Estimates for ideal, clean interfaces

1. RuO2(100) (P4_2/mnm) deposited on PdCoO2(01-12) (R-3m): surrogate r2SCAN+rVV10 interfacial work of separation 1.24 J m⁻²
2. Pm-3m TiTc(100) on Fd-3m LaMg2(100): surrogate r2SCAN+rVV10 interfacial work of separation 3.37 J m⁻²
3. W(111) (Pm-3n) deposited on Sr2PdO3(001) (Immm): surrogate r2SCAN+rVV10 (remark: this method failed a lab check: work of separation) interfacial work of separation 2.31 J m⁻²
4. Al(111) on NbSi2(0001) (C40 structure): surrogate r2SCAN+rVV10 (remark: this method has passed no lab check, and failed one on pairs that react) interfacial work of separation 2.71 J m⁻²
5. NiSi2(111) (Fm-3m) deposited on CaCd2As2(0001) (P-3m1): surrogate r2SCAN+rVV10 (remark: this method failed a lab check: work of separation) interfacial work of separation 1.02 J m⁻²
6. Fe3Si(110) (Fm-3m) deposited on Ti5Si4(001) (P4_12_12): surrogate r2SCAN+rVV10 interfacial work of separation 3.24 J m⁻²
7. CuAlSe2(110) (I-42d) deposited on NaInS2(10-14) (R-3m): surrogate r2SCAN+rVV10 interfacial work of separation 0.6 J m⁻²
8. Co2Si(100) (Pnma) deposited on ScGe2(021) (Cmcm): surrogate r2SCAN+rVV10 interfacial work of separation 3.95 J m⁻²